Machine-learning estimates, not calculations

With surrogate HSE06, we obtain for a nearest-neighbor pair of Nb on the B site and a Li_B substitution in zinc-blende BN (remark: shallow levels aren't counted) a transition level below conduction band (-1/-2) of 0.75 eV.

With ML-HSE06, we obtain for a complex of a phosphorus atom occupying a silicon site and a Co_i interstitial in diamond cubic Si (remark: shallow levels aren't counted) an energy of the +1/0 transition below the conduction band bottom of 0.29 eV.